Rough figures, taken from calculations and perturbed at random

formula & symmetry & case & functional & remark & binding energy with pair and constituents neutral [eV] \\
\hline
monoclinic HfO2 & P21/c & In_Hf-S_O pair & approximate HSE06 & a level of In_Hf–S_O may be missing & 1.34 \\